Estimates from a network trained on simulations (not simulated directly).

ML-r²SCAN+U run on VCr2WF11 (Pna21) finished: separation of the two highest valence bands in the VBM spin channel = 0.00 eV